Values estimated by a neural network for known or invented materials (not simulated directly)

| formula | space group | theory | refractive index n (λ = 589 nm) |
|---|---|---|---|
| Tb3CuSnS7 | P63 | ML-r2SCAN shifted to the HSE06 gap | 2.8 |